1. RbBa₄Sr₂AtH₂O₁₁ (P1̄): ML-DFT (r2SCAN) bulk modulus 59 GPa
2. Al(001) deposited on Nb₂C(0001) (anti-CdI2 type): ML-r²SCAN+rVV10 (remark: this method failed a lab check) work of separation 4.14 J/m²
3. InAsO₄ (C2/m): ML-GW (G0W0@r²SCAN) predicted band gap 4.73 eV
4. YMg₂Ru₉ (P4/mmm): ML-DFT (r2SCAN) plasma frequency 4.27 eV
5. Cs₃Rb₄Ba₃Mg₁₈Ag₁₈ (I4/mmm): ML-DFT (r2SCAN) resistivity at 300 K 38.3 μΩ cm
6. Ta2Rh6Si (Fm-3m): ML-DFT (r2SCAN) plasma frequency 2.09 eV
7. Te-B-O glass (cation ratio Te:B = 80:20): ML-r²SCAN with HSE06's shift (remark: a learned potential made the glass; this method failed a lab check) predicted Tauc gap 3.61 eV
8. P-6m2 MoP(10-10) on F-43m InAs(100): ML-r²SCAN+rVV10 with HSE06 band edges (remark: this method failed a lab check) electron barrier -0.13 eV
9. Pr6N3S4I (Pnma): ML-DFT (r2SCAN) (remark: 4f levels left out) predicted band gap 1.63 eV
10. YAl₄Au₅ (P4/mmm): ML-DFT (r2SCAN) predicted band gap 0.00 eV
11. Mg₂InCoO₆ (P6₃mc): ML-DFT (r2SCAN) mean electron mass 5.0 electron masses
12. Si₁₋ₓGeₓ (x = 0.375)/InₓGa₁₋ₓP (x = 0.875), pseudomorphic on Si₀.₉₆₈₇₅Sn₀.₀₃₁₂₅(001): ML-HSE06 + spin-orbit coupling (remark: this method failed a lab check) hole barrier from the first layer into the second 0.19 eV
13. amorphous SiO2/HfO2 with an oxide layer of Gd: ML-DFT (r2SCAN) (remark: a learned potential made the glass; this method failed a lab check; the HfO2 is largely crystalline) threshold shift -0.446 V
14. crystalline TiZrC2 on amorphous ZrO2: ML-DFT (r2SCAN) (remark: a learned potential made the glass) unrelaxed work of separation 1.96 J/m²
15. SiMg₃Pt₄ (C2/m): ML-hybrid DFT (HSE06) predicted band gap 0.00 eV
16. I4₁/a BaWO₄(112) grown on Pmc2₁ AlInN₂(010) [wurtzite (10-10)], lattice match 2: ML-r²SCAN+rVV10 with HSE06 band edges valence offset (film less substrate) -2.48 eV
17. Sr3Mg3Ta2Sb4O21 (P1): ML-DFT (r2SCAN) mean electron mass 0.57 electron masses
18. film of Fm3̄m YH₂(110) on P4₂/mnm TiO₂(110), lattice match 2: ML-r²SCAN+rVV10 (remark: this method failed a lab check) work of separation 1.93 J/m²
19. Si₂₇.₂B₁₂.₃Al₁.₆O₂₅.₉N₃₃ glass: ML-r²SCAN+rVV10 (remark: a learned potential made the glass) density 2.54 g/cm³
20. CsAgKBi2 (P42/mmc): ML-DFT (r2SCAN) predicted band gap 0.00 eV
21. (201)-oriented CsPt₂Bi₂ surface (C2/m): ML-r²SCAN+rVV10 surface energy 0.47 J/m²
22. HfZnCuNiO₅ (P3̄m1): ML-r²SCAN+U (remark: without LO-TO splitting) top optical phonon 674 cm⁻¹
23. BeAl4S7 (Pmn21): ML-hybrid DFT (HSE06) predicted band gap 4.23 eV
24. film of Fm3̄m SrF₂(111) on C2/c BiVO₄(111̄): ML-r²SCAN+rVV10 (remark: this method failed a lab check) work of separation 0.47 J/m²
25. antifluorite Be₂C, phosphorus dopant on a carbon site (P_C): ML-r²SCAN with HSE06 band edges (remark: further charges may be stable) transition level above valence band (+1/0) 1.88 eV
26. amorphous Al0.8Sm0.2O1.09N0.27 on Si: ML-r²SCAN with hybrid band edges (remark: a learned potential made the glass; this method failed a lab check; 4f levels left out) electron barrier 1.43 eV
27. ZrB₂–In₂AsP(110) interface: ML-DFT (r2SCAN) interface energy 1.54 J/m²
28. film of CoSr on HfO₂: ML-DFT (r2SCAN) (remark: a learned potential made the glass) unrelaxed work of separation 2.34 J/m²
29. F-43m InP(100) on Fm-3m Rb2S(110): ML-r²SCAN+rVV10 with HSE06 band edges valence offset (film less substrate) 0.92 eV
30. Fm3̄m KCl(100) grown on Fm3̄m CaO(100): ML-r²SCAN+rVV10 with HSE06 band edges valence offset (film less substrate) -2.12 eV
31. film of Pnma Sb₂S₃(100) on I4̄ Cu₂ZnSnS₄(100), lattice match 2: ML-r²SCAN+rVV10 (remark: this method failed a lab check) work of separation 0.33 J/m²
32. Si₂₅.₈Ge₈Ta₄.₂O₂₉.₈N₃₂.₂ glass: ML-DFT (r2SCAN) (remark: a learned potential made the glass) static dielectric constant 8.3